A fitted model's guesses for real and hypothetical materials.

With an ML model of the study of a defect (r2SCAN+rVV10, against HSE06's band edges), we obtain for Nb on Mo's site in HfMo2O8 [P-31c] (remark: further charges may be stable) a defect's formation energy in mid-gap, under the growth that favours it of 2.1 eV.
With ML-r2SCAN with HSE06 band edges, we obtain for a missing zinc atom (VZn) in Zn$_{6}$Ge$_{5}$ [R$\bar{3}$c, #167] (remark: further charges may be stable) a transition level above valence band (0/-1) of 0.0 eV.
Calculations on amorphous Ga$_{20.3}$In$_{11}$Zn$_{11}$O$_{57.8}$ with ML-DFT (r2SCAN) (remark: a learned potential made the glass) yield a static dielectric constant of 13.
With ML-r2SCAN with HSE06's shift, we obtain for amorphous GeTeSe (atomic ratio Ge:Te:Se = 13:66:21) (remark: a learned potential made the glass; this method failed a lab check) an estimated Tauc gap of 0.7 eV.
Calculations on La$_{6}$TiGe$_{2}$S$_{14}$ [P3, #143] with ML-r2SCAN and r2SCAN+rVV10 yield a static dielectric constant of 17.
Calculations on Ni$_{2}$Ga$_{2}$O$_{5}$ [Cmcm, #63] with ML-DFT (r2SCAN) yield a bulk modulus of 192 GPa.
Calculations on the (100) surface of NaNdPt4 [F-43m] with ML-r2SCAN+rVV10 yield a work function of 3.6 eV.
Calculations on the sulfur self-interstitial (S$_\text{i}$) in ordered Hg$_{0.5}$Mg$_{0.5}$S [Pmn2$_{1}$, #31] with ML-r2SCAN+rVV10 with HSE06 band edges (remark: further charges may be stable) yield a transition level above valence band (+1/0) of 0.6 eV.
Calculations on ThY$_{2}$InC [P4/mmm, #123] with ML-DFT (r2SCAN) yield a plasma frequency of 2.5 eV.
Calculations on the ordered In$_{2}$Te$_{0.5}$Se$_{0.5}$S$_{2}$(1 0 1) surface [Cc, #9] with ML-DFT (r2SCAN) yield an ionization energy of 6.1 eV.
With ML-DFT (r2SCAN), we obtain for a neutral missing nitrogen atom (VN) in FPN$_{2}$ [P6$_{3}$/mmc, #194] (N-rich conditions) a formation energy of 2.1 eV.
Calculations on the interface between TaNi$_{2}$Ga and c-BN(001) with ML-r2SCAN with HSE06 band edges (remark: this method failed a lab check) yield an electron barrier of 3.1 eV.